ML-r²SCAN predicts that the (10-14) surface of Sc15TiGe12Os2 (space group R-3m) has a work function of 3.59 eV.